* strontium erbium molybdenum oxide (Sr2ErMoO6) (P21/c), temperature: 300 K: ML-DFT-r2SCAN lattice heat conductivity 3.12 W/(m K)
* KMn(CO3)2 (Pnma), temperature: 300 K: ML-DFT-r2SCAN lattice heat conductivity 1.64 W/(m K)
* Ba2RaSrCa2F12 (R-3m), temperature: 300 K: ML-DFT-r2SCAN lattice heat conductivity 1.65 W/(m K)
* potassium thulium rhodium oxide (K2Tm3RhO7) (C2/m), temperature: 300 K: ML-DFT-r2SCAN lattice heat conductivity 6.3 W/(m K)